The ML-estimated static dielectric constant ε(0) of Ba7Ta2Ti2Nb2O21 has a value of 26.0.
Ca3NiO4 sample notes — ML-estimated static dielectric constant should be 10.9.